Machine-learning estimates, not calculations

## θ-Al2O3, Zr at an Al site next to a H_i interstitial
estimated HSE06 results
stabilization energy of the pair in Zr_Al(-1) + H_i(-1) → Zr_Al–H_i(-2): 0.26 eV

## rutile SnO2, Ti on Sn's site next to Zn on Sn's site
ML-HSE06 results
remark: shallow levels aren't counted
position of the 0/-1 level above the VBM: 1.08 eV

## bixbyite Sc2O3, W_Sc-V_Sc complex
ML-estimated HSE06 results
fixed-charge binding energy for W_Sc(0) + v_Sc(-3) → W_Sc–v_Sc(-3): 0.29 eV

## orthorhombic Si2N2O, cadmium on the silicon site next to substitutional hafnium on the silicon sublattice
ML-HSE06 results
remark: shallow levels aren't counted
ε(+1/0) above the valence band maximum: 0.18 eV